Predictions of a model fitted to DFT for real and hypothetical materials.

formula; space group; theory; direction-averaged coefficient of linear thermal expansion (CLTE) at 300 K [ppm/°C]
AcPbO2Br; I-4m2; ML-DFT (r2SCAN); 11.9
Zr3SiN2; P63/mmc; ML-DFT (r2SCAN); 7.8